Surrogate-model predictions

surrogate HSE06 predicts that substitutional P on the Hf site as a nearest neighbour of substitutional Be on the Hf site in monoclinic HfO2 has a binding energy (positive if they attract) (Be_Hf(+1) + P_Hf(+1) → Be_Hf–P_Hf(+2)) of 0.93 eV.